Machine-learning estimates, not calculations

Within estimated HSE06, Sb on Ga's site next to Y on Ga's site in wurtzite GaN (space group P63mc) is found to have a binding energy (positive if they attract) (Sb_Ga(+2) + Y_Ga(0) + e⁻ → Sb_Ga–Y_Ga(+1)) of 0.03 eV.